Approximate values from a learned model for possibly hypothetical materials

GeLaRh₃ (Cmcm, orthorhombic) | ML-DFT (r2SCAN) | stiffness coefficient c44: 43.2 GPa
Ta5V13Pd4Rh4 (P4/mmm) | ML-DFT (r2SCAN) | stiffness coefficient c44: 85.0 GPa
FeGd₄In₂RuY₄ (Amm2, orthorhombic) | ML-DFT (r2SCAN) | stiffness coefficient c44: 30.0 GPa
Sr7LaMn12Ge16Pb4 (C2/m) | ML-DFT (r2SCAN) | stiffness coefficient c44: 39.6 GPa
IrMn₃Ti₈ (P4/mmm, tetragonal) | ML-DFT (r2SCAN) | stiffness coefficient c44: 61.2 GPa
CaTi2Al9 (R-3m) | ML-DFT (r2SCAN) | stiffness coefficient c44: 62.6 GPa
Bi₇La₃PdZn (R3̄m, rhombohedral) | ML-r2SCAN+rVV10 | stiffness coefficient c44: 20.8 GPa
Cu₂GaZn₅ (I4/mmm, tetragonal) | ML-DFT (r2SCAN) | stiffness coefficient c44: 59.4 GPa